# A fitted model's guesses for real and hypothetical materials (not calculations)

Calculations on Mg3AlSi3 (magnesium aluminum silicide) (space group C2/m) with ML-r2SCAN meta-GGA yield a lowest bulk plasmon energy of 15.0 eV. With ML-r2SCAN meta-GGA, we obtain for SrIr2Ge2 (strontium iridium germanide) (space group Fddd) a lowest bulk plasmon energy of 15.3 eV. With ML-r2SCAN meta-GGA, we obtain for LaSi4NiPPt (space group C2/m) a lowest bulk plasmon energy of 16.8 eV. Calculations on the La-In compound La3In4 (space group Immm) with ML-r2SCAN meta-GGA yield a lowest bulk plasmon energy of 11.5 eV. With ML-r2SCAN meta-GGA, we obtain for the Fe-Co-Pd-Pt compound FeCoPd2Pt2 (space group P4/mmm) a lowest bulk plasmon energy of 21.1 eV. Calculations on Y6Zn15Ag2Pt6 (space group P312) with ML-r2SCAN meta-GGA yield a lowest bulk plasmon energy of 12.9 eV. With ML-r2SCAN meta-GGA, we obtain for FePaGaLi (space group F-43m) a lowest bulk plasmon energy of 14.6 eV. With ML-r2SCAN meta-GGA, we obtain for the Ti-Pt-Rh-Pd compound TiPtRhPd (space group Pmmm) a lowest bulk plasmon energy of 10.8 eV. With ML-r2SCAN meta-GGA, we obtain for FePdP (iron palladium phosphide) (space group Pnma) a lowest bulk plasmon energy of 20.4 eV. Calculations on Tb6ThSe8 (terbium thorium selenide) (space group Fm-3m) with ML-r2SCAN meta-GGA yield a lowest bulk plasmon energy of 5.1 eV. With ML-r2SCAN meta-GGA, we obtain for the Sc-Li-Zn compound Sc2Li5Zn12 (space group R-3m) a lowest bulk plasmon energy of 12.1 eV. Calculations on Cr2SnSe5 (chromium tin selenide) (space group Amm2) with ML-r2SCAN+rVV10 yield a lowest bulk plasmon energy of 18.4 eV.